A fitted model's guesses for real and hypothetical materials (not calculations)

CaCoO(AsO₄) (No. 19) by ML-r²SCAN+U (remark: without LO-TO splitting) => highest Γ-point phonon frequency 895 cm-1
Mg3Cr2O7 (Pc) by ML-r²SCAN+U (remark: without LO-TO splitting) => highest Γ-point phonon frequency 730 cm-1
CsHI₂ (No. 59) by ML-r²SCANh (remark: without LO-TO splitting) => highest Γ-point phonon frequency 1108 cm-1
BaZnF₄ (No. 36) by ML-r²SCAN+U (remark: without LO-TO splitting) => highest Γ-point phonon frequency 482 cm-1
BaPd(PO₄)₂ (No. 2) by ML-DFT-r2SCAN (remark: without LO-TO splitting) => highest Γ-point phonon frequency 1154 cm-1
Ce₈Pt₂HfO₂₀ (No. 5) by ML-r²SCAN+U (remark: without LO-TO splitting) => highest Γ-point phonon frequency 654 cm-1
FeTi₆SbS₁₆ (No. 12) by ML-DFT-r2SCAN (remark: without LO-TO splitting) => highest Γ-point phonon frequency 380 cm-1
TlPb₂Cl₅ (No. 14) by ML-r²SCAN+rVV10 (remark: without LO-TO splitting) => highest Γ-point phonon frequency 219 cm-1
LiAg₂VO₄ (No. 33) by ML-DFT-r2SCAN (remark: without LO-TO splitting) => highest Γ-point phonon frequency 861 cm-1
Zr₇ZnW₈O₃₂ (No. 69) by ML-DFT-r2SCAN (remark: without LO-TO splitting) => highest Γ-point phonon frequency 803 cm-1
Ti₃VFeSn₃Te₁₆ (No. 187) by ML-r²SCAN+rVV10 (remark: without LO-TO splitting) => highest Γ-point phonon frequency 262 cm-1
Na₆NiCl₈ (No. 225) by ML-r²SCAN+U (remark: without LO-TO splitting) => highest Γ-point phonon frequency 255 cm-1